{"compound": "film of Pt3Te4(0001) on NbAs(001)", "method": "ML-r2SCAN+rVV10", "remark": "this method failed a lab check", "work of separation [J/m²]": 2.45}
{"compound": "Fm-3m LiCl(100) on I-42d CuGaSe2(101)", "method": "ML-r2SCAN+rVV10", "remark": "this method failed a lab check", "work of separation [J/m²]": 0.17}
{"compound": "film of Sr3SnO(100) on AlP(100)", "method": "ML-r2SCAN+rVV10", "remark": "this method failed a lab check", "work of separation [J/m²]": 1.93}
{"compound": "film of SrF2(110) on HgCdO2(11-1)", "method": "ML-r2SCAN+rVV10", "remark": "this method failed a lab check", "work of separation [J/m²]": 0.61}
{"compound": "film of HfGe2(010) on Ti2AlN(10-10)", "method": "ML-r2SCAN+rVV10", "remark": "this method failed a lab check", "work of separation [J/m²]": 2.11}
{"compound": "film of Al(111) on TiS2(0001)", "method": "ML-r2SCAN+rVV10", "remark": "this method failed a lab check", "work of separation [J/m²]": 0.93}
{"compound": "film of Mo2N(001) on ScAlN2(010) [wurtzite (10-10)]", "method": "ML-r2SCAN+rVV10", "remark": "this method failed a lab check", "work of separation [J/m²]": 2.36}
{"compound": "film of LaH2(111) on AlN(10-10)", "method": "ML-r2SCAN+rVV10", "remark": "this method failed a lab check", "work of separation [J/m²]": 1.69}
{"compound": "film of NbP(001) on 4H SiC(11-20)", "method": "ML-r2SCAN+rVV10", "remark": "this method failed a lab check", "work of separation [J/m²]": 4.03}
{"compound": "Fm-3m SrO(100) on Fm-3m LuN(100)", "method": "ML-r2SCAN+rVV10", "remark": "this method failed a lab check", "work of separation [J/m²]": 0.69}
{"compound": "I4/mmm TiAl3(112) on P63/mmc Mg(10-10), fit 3", "method": "ML-r2SCAN+rVV10", "remark": "this method failed a lab check", "work of separation [J/m²]": 1.80}
{"compound": "film of Cr2AlC(0001) on HfGe2(021)", "method": "ML-r2SCAN+rVV10", "remark": "this method failed a lab check", "work of separation [J/m²]": 3.87}
{"compound": "film of hexagonal La(0001) on Bi2GeTe4(0001)", "method": "ML-r2SCAN+rVV10", "remark": "this method failed a lab check", "work of separation [J/m²]": 1.82}
{"compound": "film of Cu(100) on CaCO3(10-14)", "method": "ML-r2SCAN+rVV10", "remark": "this method failed a lab check", "work of separation [J/m²]": 0.62}
{"compound": "film of TiRu(100) on Cu2CdSnS4(001)", "method": "ML-r2SCAN+rVV10", "remark": "this method failed a lab check", "work of separation [J/m²]": 3.37}
{"compound": "film of RuO2(110) on MgH2(110)", "method": "ML-r2SCAN+rVV10", "remark": "this method failed a lab check", "work of separation [J/m²]": 2.27}
{"compound": "film of Sr3P2O8(0001) on ThSiO4(100)", "method": "ML-r2SCAN+rVV10", "remark": "this method failed a lab check", "work of separation [J/m²]": 0.85}
{"compound": "P63mc CdSe(11-20) on R-3m NaYS2(0001)", "method": "ML-r2SCAN+rVV10", "remark": "this method failed a lab check", "work of separation [J/m²]": 0.31}
{"compound": "film of CaO(100) on MgTiO3(10-14)", "method": "ML-r2SCAN+rVV10", "remark": "this method failed a lab check", "work of separation [J/m²]": 0.82}
{"compound": "film of HfIr3(100) on NiSb2(101)", "method": "ML-r2SCAN+rVV10", "remark": "this method failed a lab check", "work of separation [J/m²]": 3.35}
{"compound": "film of TlI(001) on TiNiSn(100), fit 2", "method": "ML-r2SCAN+rVV10", "remark": "this method failed a lab check", "work of separation [J/m²]": 1.32}
{"compound": "film of Nb4O5(100) on YAlO3(001)", "method": "ML-r2SCAN+rVV10", "remark": "this method failed a lab check", "work of separation [J/m²]": 2.54}
{"compound": "film of MnSe(100) on ScPd3(110)", "method": "ML-r2SCAN+rVV10", "remark": "this method failed a lab check", "work of separation [J/m²]": 2.19}
{"compound": "film of VN(100) on CuGaS2(101)", "method": "ML-r2SCAN+rVV10", "remark": "this method failed a lab check", "work of separation [J/m²]": 0.78}